Surrogate-model predictions

[estimated HSE06] 2H-WS2 in P63/mmc, Ge on W's site next to Ti on W's site: reaction energy gain for Ge_W(-1) + Ti_W(-1) → Ge_W–Ti_W(-2) = -0.2 eV
[ML-predicted HSE06] zircon, ZrSiO4, Ag replacing a Zr atom paired with Y on the Zr site: binding energy (positive if they attract) (Fermi level at the valence band's top) = 0.35 eV
[ML-predicted HSE06] α-Al2O3 in R-3c, Be_Al substitution paired with a Na atom occupying an Al site: binding energy for Be_Al(+1) + Na_Al(+1) → Be_Al–Na_Al(+2) = 0.97 eV
[estimated HSE06] HfZrO4 in Pc, N substituting for O immediately neighbouring Y on the Hf sublattice, an ordered alloy: complex binding energy, N_O(+4) + Y_Hf(-1) → N_O–Y_Hf(+3) = 0.8 eV
[surrogate HSE06] quartz (SiO2) in P3221, complex of I replacing an O atom and a V_Si vacancy: stabilization energy of the pair in I_O(+2) + v_Si(0) → I_O–v_Si(+2) = 8.93 eV
[ML-predicted HSE06] β-Si3N4, Sb on Si's site next to Ti on Si's site: binding energy (positive if they attract) (Sb_Si(-1) + Ti_Si(0) → Sb_Si–Ti_Si(-1)) = 0.42 eV
[ML-estimated HSE06] c-BN, nearest-neighbor pair of interstitial potassium and substitutional scandium on the boron sublattice: pair binding energy for a Fermi level at the conduction band's bottom = 0.66 eV
[ML-estimated HSE06] wurtzite BeO, Li on Be's site next to N on O's site: pair binding energy (Li_Be(0) + N_O(+2) → Li_Be–N_O(+2)) = 2.8 eV
[ML-estimated HSE06] zinc-blende GaP, substitutional Be on the Ga site and a single Se atom replacing P on neighbouring sites: binding energy (positive if they attract) (Fermi level at the valence band's top) = 0.61 eV
[ML-estimated HSE06] cubic Y2O3 in Ia-3, Zr on Y's site next to interstitial Li: complex binding energy for total charge +1 = 0.21 eV
[ML-predicted HSE06] rutile SnO2, Ga at a Sn site next to a Ge_Sn substitution: binding energy (positive if they attract) (Ga_Sn(-1) + Ge_Sn(0) → Ga_Sn–Ge_Sn(-1)) = 0 eV
[estimated HSE06] wurtzite AlN in P63mc, Hf substituting for Al with Re occupying one Al site as its nearest neighbour: binding energy (positive if they attract) (between neutral defects) = 1.5 eV